Compound	Symmetry	Case	Theory	Remark	Result
interface between Ag3Sc and amorphous HfSiO4	-	-	ML-r2SCAN	a learned potential made the glass	unrelaxed work of separation 1.52 J/m²
Al2 O18 Se6 Sr3	R-3c	-	ML-r2SCAN	-	hole mass 14.2 m_e
Cu2 Ge4 Mg4 Sb2 Te13	Pm	-	ML-r2SCAN+rVV10	-	formation energy -0.34 eV per atom
TiPt3Al	C2/c	-	ML-r2SCAN	-	formation energy -1.01 eV per atom
C2 Ta5 Zr1	P4mm	-	ML-r2SCAN	-	plasma frequency 4.51 eV
Al1 Na1 P2 Rb2(101)	Ibam	from the bulk band edges	ML-r2SCAN+rVV10	-	ionization potential 3.27 eV
Ga1 In3 Sn2	Cmmm	-	ML-r2SCAN	-	plasma frequency 9.01 eV
Cs2NaNbSe4	Fddd	(011) surface	ML-r2SCAN+rVV10	-	ionization potential 4.51 eV
C5 Cs1 Ni1 Y2	Pmn2_1	-	ML-r2SCAN	-	shear modulus 29.1 GPa
SiGe(001)–VB2 interface	-	-	ML-r2SCAN with HSE06 band edges	this method failed a lab check	electron barrier 0.69 eV
Al5 Cd1 N8 Si1 Y1	P1	-	ML-r2SCAN+rVV10	-	formation energy -1.42 eV per atom
ScTiSbO6	Pna21	-	ML-HSE06	-	predicted band gap 4.43 eV
H13 Ir2 La1 Li2 Na2	P2_13	-	ML-r2SCAN	-	hole mass 16.2 m_e
Co1 Hf1 O6 Sb1	P4_2nm	300 K	ML-r2SCAN+U	-	isotopically pure lattice thermal conductivity 11.5 W/(m K)
Cs3CdAsP2S3	P21/c	-	ML-r2SCAN+rVV10	-	bulk modulus 17.7 GPa
Cu3 Nb7 O19(11-26)	R-3c	from the bulk band edges	ML-r2SCAN+U	-	ionization potential 6.21 eV
KCuZnSiTe4	I-4	neutral Cu vacancy, Cu-rich	ML-r2SCAN+rVV10	-	formation energy 0.09 eV
MgTiO3(0001) covered by Cs2TeBr6(111)	-	-	ML-r2SCAN+rVV10 with HSE06 band edges	-	valence offset (film less substrate) 0.39 eV
Ti2Al	P63/mmc	neutral Ti vacancy, Ti-rich	ML-r2SCAN	-	formation energy 2.14 eV
H5 N7	P2_1/c	-	ML-r2SCAN+rVV10	-	formation energy 0.01 eV per atom
Ge1 Sn1 Te2	Pmc2_1	-	ML-HSE06, on the structure from r2SCAN+rVV10	-	electronic permittivity in HSE06 18.1
TiSe2–PtS2 monolayer interface	-	-	ML-r2SCAN+rVV10	-	unrelaxed work of separation 0.29 J/m²
Fe4 N4 Na1(10-14)	R-3m	-	ML-r2SCAN	-	work function 4.03 eV
interface between W3Tl and amorphous HfO2	-	-	ML-r2SCAN	a learned potential made the glass; this method failed a lab check	effective work function 4.05 eV
K4V2O5Se2	C2/m	-	ML-r2SCAN	-	predicted band gap 1.69 eV
CuGaS2(103) covered by SiSe2(110), lattice match 2	-	-	ML-r2SCAN+rVV10 with HSE06 band edges	-	valence offset (film less substrate) -0.93 eV
Cu1 Ga2 S1 Se2(001)	I-4m2	-	ML-r2SCAN	-	ionization potential 5.09 eV
Bi2 In1 Pd7	I4/mmm	-	ML-PBEsol	-	formation energy -0.32 eV per atom
AlLu on amorphous HfO2 with 7 O/nm² between them	-	-	ML-r2SCAN	a learned potential made the glass	unrelaxed work of separation 3.60 J/m²
6H-SiC(000-1)–MoIr3 interface	-	-	ML-r2SCAN	-	interface energy 0.89 J/m²
PbZrxSn1−xO3 (x = 0.75)/LaAlxY1−xO3 (x = 0.5) heterostructure, coherently strained to (001)-oriented PbZrO3	-	-	an ML model of a dielectric-dependent hybrid + SOC	this method failed a lab check	hole barrier from the first layer into the second 0.66 eV
Al2 B1 In1 Sb4	I-42m	-	ML-r2SCAN	-	electronic permittivity by r2SCAN 12.6